Machine-learning estimates, not calculations

N hopping between interstitial positions in HfO$_{2}$ in Pca2$_{1}$ (polar orthorhombic, 1- charge state) was studied in estimated DFT-r2SCAN, where its migration barrier equals 0.89 eV.